About these data: all values are estimated by a machine-learned model of the named method and are neither calculated nor measured. Some random noise has been added.

In the surrogate r2SCAN+rVV10 description of the Au(001)/W2C(101) (ζ-Fe2N type) stack with Si at 8.2 atoms per nm² between the layers (remark: this method has passed no lab check, and failed one on pairs that react), the impurity-modified work of separation is 2.5 J/m^2.
The entry for the Zr-Sb pair (Zr_Si–Sb_Si) in zinc-blende SiGe (F-43m, #216, ordered alloy structure) records the surrogate HSE E_bind (positive means attraction) for neutral defects as 0.31 eV.
Q: What is the surrogate r²SCAN dopant segregation energy (positive if the dopant prefers the semiconductor interior to every interface site) for one Te atom in place of a host Si atom at the junction of TaRu and Si(111) (remark: an idealized interface)? A: -2.3 eV.
The short answer is that the surrogate r²SCAN interfacial work of separation for the Nb(110)/Pb-terminated PbTiO3(100) (tetragonal perovskite type) junction incorporating 4.6 atoms of O per square nanometre (remark: not checked against measurements) is about 0.4 J/m^2.
Turning to substitutional Re on the In site complexed with substitutional P on the In site (Re$_{In}$–P$_{In}$) in bixbyite diindium trioxide, the surrogate HSE E$_b$ for neutral defects (positive = bound) amounts to -0.7 eV.
If you need the dopant segregation energy (best interface site relative to the semiconductor interior, negative if the interface is preferred) for C on the Si sublattice at an interface site in the Hf2Pd/Si(001) stack (remark: an idealized interface), surrogate r²SCAN gives about -1.8 eV.
Evaluating the pairwise binding energy for ML WS2 containing the Zr adatom and one Ga atom in place of a host W atom as nearest neighbours (remark: all defects neutral) with surrogate HSE gives about 6.1 eV.
[surrogate HSE] The complex binding energy (neutral defects, energy released on pairing) for a Mo_In-Bi_P pair in indium(III) phosphide is about -0.2 eV.
The entry for N on Ge's site next to Nb on Si's site in zinc-blende SiGe (F-43m, an ordered alloy) records the surrogate HSE complex binding energy for neutral pair from neutral constituents (positive means attraction) as 2.5 eV.
The table lists the surrogate r²SCAN separation energy per unit area (after relaxation, impurity kept on the side that minimizes the energy) for the Cu(111)/Nb2C(01-11) (anti-CdI2 type) interface after the addition of 11.3 atoms of H per square nanometre (remark: not checked against measurements) as about 1.9 J/m^2.
Density functional theory with surrogate r²SCAN puts the segregation energy per dopant atom for In occupying one Si site at the interface between PdIn and SiGe(001) (remark: an idealized interface) at -1.5 eV.
Evaluating the minimum segregation energy (interface minus semiconductor interior, at the most favourable site) for an interface between ScNiSi and Si(001) containing Ga on the Si sublattice (remark: an idealized interface) with surrogate r²SCAN gives -1.06 eV.
The short answer is that the surrogate r²SCAN segregation energy (best interface site versus semiconductor bulk, negative values favour pile-up) for an extra Ni atom between lattice sites sitting between the YS film and the SiGe(001) surface (remark: an idealized interface) is -0.5 eV.
System: the B3BeV complex in diamond cubic Si (Fd-3m) (remark: all defects neutral); functional: surrogate HSE; overall binding energy: 3.6 eV.
